Machine-learning estimates, not calculations

[ML-HSE06] monoclinic HfO2 (space group P21/c), single O vacancy as a nearest neighbour of an interstitial Cu atom (remark: shallow levels aren't counted): +3/+1 level relative to the VBM = 3.16 eV
[ML-HSE06] monoclinic ZrO2 (space group P21/c), tantalum on the zirconium site paired with an extra, interstitial manganese atom (remark: shallow levels aren't counted): transition level for 0/-1 relative to the VBM = 4.73 eV